Properties predicted by machine learning for real and hypothetical materials.

[ML-r2SCAN meta-GGA] CaLa14Al (#123): estimated VBM–CBM gap = 0.00 eV
[ML-r2SCAN meta-GGA] Ca2CuAu2P3 (#194), neutral missing Ca atom (VCa), Ca-rich: formation energy = 3.55 eV
[ML-HSE06 hybrid DFT] amorphous Al53Si47 oxynitride with 37% N (remark: a learned potential made the glass): estimated energy gap including band tails = 4.31 eV
[ML-r2SCAN+rVV10] amorphous Sr65Al35 oxide (remark: a learned potential made the glass): energy of formation from the elements = -3.18 eV atom⁻¹
[ML-r2SCAN meta-GGA] LaAg2IrO6 (P21/c), (10-1) surface: γ_surf = 0.74 J/m²
[ML-r2SCAN meta-GGA] K3RbSc12Hf8N24 (#164): incompressibility = 170 GPa
[ML-r2SCAN+rVV10 with HSE06 band edges] I4/mcm TiSb2(101) on R-3m KDyS2(0001) (remark: this method failed a lab check; 4f levels left out): n-type SBH = 2.94 eV
[ML-HSE06 hybrid DFT] BaPd2O3 (#141), La replacing Ba (LaBa) (remark: further charges may be stable): (0/+1) charge transition level above the VBM = 2.30 eV